# ML estimates for possibly hypothetical materials

[ML-r2SCAN] amorphous SiO2/HfO2 with an oxide layer of 75% Ce and 25% In (remark: a learned potential made the glass; this method failed a lab check; the HfO2 is largely crystalline): gate threshold voltage shift = -0.422 V
[ML-r2SCAN+rVV10] hexagonal LaZn₅(112̄1) with a cubic GaP(110) overlayer (remark: this method failed a lab check): interfacial work of separation = 1.57 J/m^2
[ML-r2SCAN+rVV10] hexagonal WSe₂(0001) with a rhombohedral Zr₃O(101̄1) overlayer (remark: this method failed a lab check): interfacial work of separation = 1.26 J/m^2
[ML-PBEsol] GaCu₅Se₆ (No. 42): G-modulus = 19.0 GPa
[ML-r2SCAN] amorphous SiO₂/HfO₂ interface modified by an oxide layer of 75 at.% Ga and 25 at.% Al on a cation basis (remark: a learned potential made the glass; this method failed a lab check; the HfO2 is largely crystalline): gate threshold voltage shift = 0.151 V
[ML-r2SCAN] Au₂Ru₂Sr₃Ge₄ (No. 71): ΔEf = -0.65 eV per atom
[ML-r2SCAN+U+rVV10 and HSE06] Ni₂ClOF₂ (No. 147): high-frequency dielectric constant = 3.45
[ML-r2SCAN+rVV10] GaCaP(210) surface (No. 62): surface formation energy = 0.78 J/m^2
[ML-r2SCAN with hybrid band edges, after melting in r2SCAN] a-Dy₀.₈Nb₀.₂O₁.₇ deposited on Si (remark: this method failed a lab check; 4f levels left out): conduction-edge offset (barrier for electrons) = 1.25 eV
[ML-r2SCAN] Ga₂InPd₇ (No. 139): bulk modulus K = 155 GPa
[an ML model of the study of a defect (r2SCAN, against HSE06's band edges)] Ti₂LiN₃ (No. 15), interstitial H (Hᵢ) (remark: further charges may be stable): formation energy of the defect with the Fermi level at mid-gap, under growth conditions that favour it = 0.61 eV
[ML-r2SCAN] InAlTe2 (R3m): clamped-ion permittivity ε∞ computed with the r2SCAN functional = 8.01